Surrogate-model predictions

formula	space group	system	method	remark	result
monoclinic HfO2	P21/c	Mo on Hf's site next to Si on Hf's site	ML-predicted HSE06	shallow levels aren't counted	transition level ε(+3/+2) measured down from the CBM 5.48 eV
low quartz (SiO₂)	-	Ca_Si–Cd_Si complex	ML-HSE06	shallow levels aren't counted	transition level ε(-2/-3) measured down from the CBM 3.27 eV